Surrogate-model predictions

Formula & Method & Remark & Work of separation [J m-2] \\
\hline
trigonal La$_2$O$_3$(0001) grown on CaIn$_2$P$_2$(0001) & ML-predicted r²SCAN+rVV10 & - & 0.9 \\
TaNi$_2$(001) grown on Cd(10-10) & ML-predicted r²SCAN+rVV10 & - & 3.1 \\
BaMoO$_3$(100) grown on MnAl(001) & ML-predicted r²SCAN+rVV10 & - & 3.7 \\
I4/mcm Mo2B(001) on Pnma CoB(210) & ML-predicted r²SCAN+rVV10 & - & 5.2 \\
Zr$_3$Te(100) grown on NdCd(110) & ML-predicted r²SCAN+rVV10 & - & 2.3 \\
Pt$_3$Si(110) grown on ScCl$_3$(0001) & ML-predicted r²SCAN+rVV10 & this method failed a lab check: work of separation & 0.3 \\
BaPd(111) grown on CaHBr(001) & ML-predicted r²SCAN+rVV10 & this method failed a lab check: work of separation & 0.3 \\
Ag(100) grown on TiS$_2$(0001) & ML-predicted r²SCAN+rVV10 & this method failed a lab check: work of separation & 1.2 \\
PdHg(110) grown on RbAu(110) & ML-predicted r²SCAN+rVV10 & this method failed a lab check: work of separation & 1 \\
CuPd(110) on MgB2(10−11) (aluminium diboride structure) & ML-predicted r²SCAN+rVV10 & this method has passed no lab check, and failed one on pairs that react & 3.3 \\
Nb$_5$N$_6$(10-10) grown on K$_3$AuO(100) & ML-predicted r²SCAN+rVV10 & this method failed a lab check: work of separation & 2 \\
CuAl$_2$(101) grown on BaTe$_3$(101) & ML-predicted r²SCAN+rVV10 & this method failed a lab check: work of separation & 1.1 \\
R-3 YI3(0001) on P63/mmc GaSe(0001) & ML-predicted r²SCAN+rVV10 & - & 0.2 \\
TiAl(101)/Sr$_2$TiO$_4$(001) (K2NiF4 structure) stack & ML-predicted r²SCAN+rVV10 & this method failed a lab check: a work of adhesion's change between two substrates & 1.3 \\
Im-3m K(110) on P63/mmc PtSn(10-10) & ML-predicted r²SCAN+rVV10 & - & 1.2 \\
Re(0001) grown on ZnTe(111)B & ML-predicted r²SCAN+rVV10 & this method failed a lab check: work of separation & 2.2 \\
P63/mmc Nb2GaC(0001) on I4/mmm Hf3Te2(001) & ML-predicted r²SCAN+rVV10 & - & 2 \\
cubic C(111) grown on Ca$_2$V$_2$O$_7$(001) & ML-predicted r²SCAN+rVV10 & - & 1.8 \\
NbPd$_3$(101) grown on TiAl(001) & ML-predicted r²SCAN+rVV10 & - & 4.4 \\
Ti$_6$Ge$_5$(010) grown on NbIr(110) & ML-predicted r²SCAN+rVV10 & - & 4 \\
LiAlSi(110) grown on IrAs$_3$(110) & ML-predicted r²SCAN+rVV10 & - & 2.1 \\
PdCoO$_2$(01-15) grown on IrO$_2$(110) & ML-predicted r²SCAN+rVV10 & - & 2.2 \\
Fm-3m Cu(100) on Cmmm Nb5B6(010) & ML-predicted r²SCAN+rVV10 & - & 3.6 \\
HfC(100) grown on Ca(111) & ML-predicted r²SCAN+rVV10 & - & 1.7 \\